Surrogate-model predictions for known or invented materials (not simulated directly).

We ran ML-r²SCAN on Ba3IrO5 [No. 62] and found that its energy gain of the FM state over the most stable alternative spin configuration is -2 meV per magnetic atom.
When cubic NaF(100) grown on monoclinic V2O5(001) is calculated with ML-r2SCAN+rVV10, the interface dipole potential is -0.68 eV.